| compound | symmetry | system | method | remark | result |
|---|---|---|---|---|---|
| CdGa2GeAs4 | I-42m | - | ML-HSEsol | - | predicted band-gap energy 0.80 eV |
| CuFeV4O12 (001) surface | C2/m | - | ML-r2SCAN+rVV10 | - | VBM depth below vacuum 6.20 eV |
| Mg2Ga2Se4S (01-13) surface | P-3m1 | from the bulk band edges | ML-r2SCAN | - | VBM depth below vacuum 5.44 eV |
| MgCu14Au | Amm2 | - | ML-r2SCAN | - | plasma frequency ωp 6.84 eV |
| Pm-3m PrCd(110) on F-43m AlAs(110) | - | - | ML-r2SCAN+rVV10 | this method failed a lab check | interface separation energy 1.74 J m⁻² |
| WSi2N4 monolayer contacted by ZrC(100) | - | - | ML-r2SCAN+rVV10 with HSE06 band edges | this method failed a lab check | φBn 0.73 eV |
| glassy GePSe (atomic ratio Ge:P:Se = 18:6:76) | - | - | ML-r2SCAN+rVV10 | a learned potential made the glass | density (d) 4.08 g cm⁻³ |
| TaMoN(001)/CaTe(100) interface | - | - | ML-r2SCAN+rVV10 with HSE06 band edges | this method failed a lab check | φBn 0.18 eV |
| PtPd5Ge | P4/mmm | - | ML-r2SCAN | - | shear modulus G 54 GPa |
| CsAsF6 (caesium hexafluoroarsenate) | R-3 | (11-20)-oriented surface | ML-r2SCAN | - | VBM depth below vacuum 9.78 eV |
| LaPt2In | P6_3/mmc | V_In^{0} defect, In-rich growth conditions | ML-r2SCAN | - | formation energy E_f 2.33 eV |
| Ba2GaAu4P3 | P-4m2 | - | ML-r2SCAN | - | formation energy -0.62 eV/atom |